Predictions of a model fitted to DFT for materials that may not exist

In₀.₈₇₅Ga₀.₁₂₅As/In₀.₅Al₀.₅As₀.₃₇₅P₀.₆₂₅ interface, pseudomorphic on GaAs(001) by ML-HSE06+SOC (remark: this method failed a lab check) → conduction band offset Ec(In₀.₅Al₀.₅As₀.₃₇₅P₀.₆₂₅) − Ec(In₀.₈₇₅Ga₀.₁₂₅As) 0.83 eV
CoSnO₂(BO₃) [C2/c] by ML-HSE06 → predicted E_gap 2.96 eV
Er-Cd compound ErCd₃ [Cmm2] by ML-r2SCAN → formation energy per atom -0.28 eV/atom
Ag₃Sb₂As₂Se₂ [P3̄m1] by ML-HSE06 → predicted E_gap 0.00 eV
amorphous Al₂O₃-HfO₂-TiO₂ (33.3 mol% HfO₂ and 21.7 mol% TiO₂, balance Al₂O₃) by ML-r²SCAN with HSE06's shift (remark: a learned potential made the glass; this method failed a lab check) → predicted Tauc gap energy ET 4.36 eV
HgCuF4 [Cmc21] by ML-r2SCAN → predicted E_gap 0.97 eV
Cs2Y2PuS6 [C2/m] by ML-r²SCAN+rVV10 → hole eff. mass 2.25 m_e
Ca-Mg-Ga compound CaMg₂Ga₂ [C2/m], neutral magnesium vacancy, Mg-rich limit by ML-r2SCAN → formation energy 1.16 eV
calcium bismuth oxide (Ca₂Bi₂O₅) [P2₁/c] by ML-r2SCAN → static εr 26.3
tricadmium silicate [P4/nmm], sulfur-on-oxygen substitution by ML-HSE06 (remark: further charges may be stable) → (+/0) defect level above the top of the valence band 0.83 eV
Nd₂₈C₂O₄₁ [P1̄] by ML-r2SCAN → compression modulus 126 GPa
ScHfVSiO8 [I-4m2] by ML-HSE06 → clamped-ion dielectric permittivity ε(∞) 4.21
Sc₂HfO₄F₂ [P3̄m1], (0001) slab by ML-r²SCAN+rVV10 → ionisation energy 7.68 eV
potassium lutetium indium germanide (KLuInGe₂) [P1], (102) slab by ML-r2SCAN → surface energy 0.51 J/m^2
Ti₂SbS₆ [C2/m] by ML-r²SCAN+rVV10 → G-modulus 21.7 GPa
P6₃/mmc PtSn (101̄0)/Pn3̄m silver oxide (110) interface by ML-r²SCAN+rVV10 with HSE06 band edges (remark: this method failed a lab check) → n-SBH 0.16 eV